A fitted model's guesses for possibly hypothetical materials

Crystal  Space group  System  Functional  Ionization potential [eV]
strontium calcium lead oxide (SrCaPb₂O₆)  Pmc2₁  (110) facet, from the bulk band edges  ML-r²SCAN  5.96
gold mercury lanthanum sulfide (AuHg₂LaS₄)  I-4  (120) facet, from the bulk band edges  ML-r²SCAN  5.39
rubidium potassium neptunium oxide (RbK₂NpO₅)  Immm  (102) facet, from the bulk band edges  ML-r²SCAN  4.33
calcium indium nitride (CaIn₂N₂)  R-3m  (0001) facet, from the bulk band edges  ML-r²SCAN  4.95
zinc yttrium selenide (ZnY₂Se₄)  Fd-3m  (111) facet, from the bulk band edges  ML-HSE06  4.95
strontium tantalum nitride (Sr₂TaN₃)  C2/c  (221) facet, from the bulk band edges  ML-r²SCAN  3.64
strontium vanadium antimonide (Sr₃VSb₃)  Pnma  (001) facet, from the bulk band edges  ML-r2SCAN+rVV10  3.00
AgPTeS  Cc  (010) facet, from the bulk band edges  ML-HSE06  5.54
beryllium zinc cadmium sulfide (Be₂ZnCd₃S₆)  P2₁2₁2₁  (100) facet, from the bulk band edges  ML-HSE06  6.76
SrCu₂GeS₄  P3₂21  (01-12) facet, from the bulk band edges  ML-r²SCAN  5.09
AgAs₃S₅  C2/m  (11-1) facet, from the bulk band edges  ML-r²SCAN  5.09
C14H14Br2NbO4  C2/c  (110) surface, from the bulk band edges  ML-HSE06  5.33
GaNb3S9  Pmc21  (210) surface, from the bulk band edges  ML-HSE06  6.10
lithium platinum hydride (Li₅Pt₂H₉)  I4/mcm  (112) facet, from the bulk band edges  ML-r²SCAN  4.54
TiGe₇Se₁₀  P6₃/mmc  (0001) facet, from the bulk band edges  ML-r2SCAN+rVV10  5.14
cesium niobium iodide (Cs₃Nb₂I₉)  P6₃/mmc  (0001) facet, from the bulk band edges  ML-r2SCAN+rVV10  4.46
strontium tin oxide (SrSnO₃)  Pm-3m  (110) facet, from the bulk band edges  ML-HSE06  7.63
V₃OF₁₁  P2₁  (201) facet, from the bulk band edges  ML-HSE06  10.14
LaYZr₂Ta₆S₁₁O₁₁  C222₁  (010) facet, from the bulk band edges  ML-HSE06  7.17
MoO3  P4/nmm  (111) surface, from the bulk band edges  ML-r²SCAN  8.19
KInP2S6  P21  (001) surface, from the bulk band edges  ML-HSE06  5.96
Ba₃GeO₄  Pnma  (100) facet, from the bulk band edges  ML-r²SCAN  3.28
ZnGeN2  P-4m2  (001) surface, from the bulk band edges  ML-HSE06  5.15
cesium iron gallium sulfide (Cs₄FeGa₃S₈)  P1  (32-2) facet, from the bulk band edges  ML-r²SCAN  4.78